Machine-learning estimates, not calculations

Task: estimate the estimated HSE06 result for a single As atom replacing C with interstitial N as its nearest neighbour in 4H-SiC [P63mc].
Answer: binding energy (positive if they attract) (As_C(+1) + N_i(0) → As_C–N_i(+1)) -0.49 eV

Task: estimate the estimated HSE06 result for the Si_Zn-Ta_Zn complex in wurtzite ZnO [P63mc].
Answer: binding energy (positive if they attract) (Fermi level at the conduction band's bottom) -0.96 eV

Task: estimate the surrogate HSE06 result for a complex of an extra, interstitial Cr atom and a H interstitial in α-Al2O3 [R-3c].
Answer: complex binding energy for total charge +2 -0.11 eV

Q: What does ML-estimated HSE06 give for the first-neighbour pair formed by Se substituting for O and substitutional B on the Si site in orthorhombic Si2N2O?
A: The complex binding energy for total charge +2 is 2.98 eV.

Task: estimate the ML-predicted HSE06 result for a complex of a tin-for-aluminum substitution and interstitial vanadium in wurtzite AlN [#186].
Answer: Eb for Sn_Al^1+ + vanadium_i^2+ -> (Sn_Al-vanadium_i)^3+ (energy released on pairing) -1.07 eV

Q: What does surrogate HSE06 give for a complex of substitutional La on the W sublattice and the S vacancy in 2H-WS2 [P63/mmc]?
A: The binding energy for all-neutral constituents is 1.25 eV.

Task: estimate the ML-predicted HSE06 result for Mg on Sn's site next to Mg on Sn's site in alpha-SnO [P4/nmm].
Answer: stabilization energy of the pair in Mg_Sn(-2) + Mg_Sn(0) → Mg_Sn–Mg_Sn(-2) 0.26 eV

Q: What does surrogate HSE06 give for the 1NN complex of the Sr_Hf substitutional defect with an extra Co atom between lattice sites in monoclinic HfO2?
A: The binding energy (positive if they attract) (between neutral defects) is 5.78 eV.